Ga2S3 (R-3m), (01-111) surface, from the bulk band edges by ML-DFT-HSE06 => IP 6.70 eV
K2ZrS3 (Cmcm), (011) surface, from the bulk band edges by ML-r2SCAN+rVV10 => IP 4.87 eV
Na2CaGeCl6 (R3), (3-2-12) surface, from the bulk band edges by ML-DFT-HSE06 => IP 7.09 eV
SnMnO3 (Pnma), (001) surface, from the bulk band edges by ML-DFT-HSE06 => IP 6.08 eV
Ba2AcSbO6 (R-3), (11-20) surface, from the bulk band edges by ML-DFT-HSE06 => IP 6.39 eV
Mg2Ga3CrS8 (R-3m), (10-14) surface, from the bulk band edges by ML-DFT-r2SCAN => IP 6.42 eV
CdGa2SiAs4 (I-42m), (110) surface, from the bulk band edges by ML-DFT-HSE06 => IP 5.33 eV
Sr4OBr6 (P6_3mc), (11-20) surface, from the bulk band edges by ML-DFT-HSE06 => IP 7.19 eV
FeTa2S6 (Cm), (010) surface, from the bulk band edges by ML-r2SCAN+rVV10 => IP 5.71 eV
In7GaS12 (C2/c), (21-1) surface, from the bulk band edges by ML-DFT-HSE06 => IP 6.92 eV
KLaNi(CN)6 (P-31c), (10-10) surface, from the bulk band edges by ML-DFT-r2SCAN => IP 6.27 eV
SbBF4 (Pnma), (001) surface, from the bulk band edges by ML-DFT-r2SCAN => IP 7.06 eV
CuTiF6 (P-1), (010) surface, from the bulk band edges by ML-DFT-r2SCAN => IP 8.23 eV
Fe2Ti2O7 (C2/m), (111) surface, from the bulk band edges by ML-DFT-HSE06 => IP 7.89 eV
Mg(ClO4)2 (P2_1/c), (100) surface, from the bulk band edges by ML-r2SCAN+rVV10 => IP 9.72 eV
Fr2PbCr2O8 (R-3m), (0001) surface, from the bulk band edges by ML-DFT-r2SCAN => IP 4.75 eV
CaV2Zn2O8 (P-1), (010) surface, from the bulk band edges by ML-DFT-r2SCAN => IP 7.62 eV
Mg2VN3 (P-1), (001) surface, from the bulk band edges by ML-DFT-HSE06 => IP 5.36 eV
SrScSiBO6 (Fddd), (001) surface, from the bulk band edges by ML-DFT-r2SCAN => IP 6.59 eV
ZnBeTe2 (Pmc2_1), (310) surface, from the bulk band edges by ML-r2SCAN+rVV10 => IP 5.25 eV
GeSiSe4 (Pmna), (211) surface, from the bulk band edges by ML-r2SCAN+rVV10 => IP 6.14 eV
Tl2HfO3 (F-43m), (110) surface, from the bulk band edges by ML-DFT-HSE06 => IP 5.60 eV
MgZn3O4 (Pmc2_1), (101) surface, from the bulk band edges by ML-DFT-r2SCAN => IP 6.11 eV
Ga2AlSbO6 (C2/c), (110) surface, from the bulk band edges by ML-DFT-HSE06 => IP 7.22 eV
Gd8W7Mo5O48 (P1), (10-1) surface, from the bulk band edges by ML-DFT-HSE06 => IP 8.75 eV
Mg2BiVO6 (Cmc2_1), (130) surface, from the bulk band edges by ML-DFT-r2SCAN => IP 6.69 eV
BiMgInBr6 (P-31c), (10-12) surface, from the bulk band edges by ML-DFT-HSE06 => IP 6.24 eV
C10H14CuN4O12 (P-1), (100) surface, from the bulk band edges by ML-DFT-HSE06 => IP 7.32 eV
TlMg4In7S16 (P2/m), (001) surface, from the bulk band edges by ML-DFT-HSE06 => IP 7.02 eV
RbNaHgSnTe4 (I-4), (100) surface, from the bulk band edges by ML-DFT-r2SCAN => IP 5.48 eV
CuBe3BS5 (C222_1), (010) surface, from the bulk band edges by ML-DFT-r2SCAN => IP 5.69 eV
YCsW2O8 (C2/m), (20-1) surface, from the bulk band edges by ML-DFT-r2SCAN => IP 7.34 eV